Estimates, from a fitted model

For each compound: ML-estimated bandgap [eV]; ML-estimated Debye temperature [K]
BaAl2P2O7 | 6.45 390
SiZnSb2 | 1.18 280
Bi$_2$Se$_{0.03}$S$_{2.97}$ | 1.24 190
CdIn$_2$V$_4$O$_{14}$ | 2.68 370
LiCa$_2$Co$_2$N$_3$ (lithium calcium cobalt nitride) | 0.68 430
WTmO$_4$Br | 3.32 250
Cd$_{0.62}$Zn$_{0.38}$S (cadmium zinc sulfide) | 2.77 250
EuAl2.85Sc0.15Pb2O8 | 3.37 340
Li$_{0.9}$Na$_{0.1}$CdBO$_3$ | 4.19 410
K6Ir2S6O | 1.09 200
NaGaSe$_2$ (sodium gallium selenide) | 2.93 210
TlAg$_{0.92}$Na$_{0.08}$Se (thallium silver sodium selenide) | 0.84 130
CrSnTe$_3$ (chromium tin telluride) | 0.20 180
Ba$_{1.92}$Ca$_{0.08}$MgSb$_2$ (barium calcium magnesium antimonide) | 0.90 190
Ag$_3$B$_3$S$_{10}$ | 2.50 210
lithium aluminum disulfide | 4.84 420
MgGa$_3$K$_2$Li$_8$P$_7$ | 2.01 430
arsenic(III) oxychloride | 4.19 190
Na$_2$ZnSn$_2$Se$_6$ | 2.14 170
Bi$_4$Pb$_7$S$_{13}$ (bismuth lead sulfide) | 0.70 190
Cs$_2$SnCl$_{5.8}$I$_{0.2}$ | 4.13 130
La$_2$Rb$_6$SBr$_{10}$ | 4.39 140
orthorhombic CeHo$_{0.8}$Tm$_{0.2}$O$_3$ (cerium holmium thulium oxide) [Pnma] | 3.01 390
Mg0.1Pb0.9F2 | 5.47 210
RbLa$_2$Br$_7$ (rubidium lanthanum bromide) | 5.18 160
Ag$_2$Ta$_2$Ho$_2$S$_4$O$_{17}$ | 3.61 330
tetragonal KCdAs (potassium cadmium arsenide) [P4/nmm] | 0.46 220
CoBiTe | 0.05 240
Yb2V2Sn2SO9 | 1.92 410
CoGa$_2$Te$_4$ (cobalt gallium telluride) | 1.00 210
Ag$_2$Al$_2$Te$_{0.7}$S$_{0.3}$Se$_3$ | 2.45 210
CdH$_2$O$_{1.92}$Br$_{0.08}$ | 4.38 300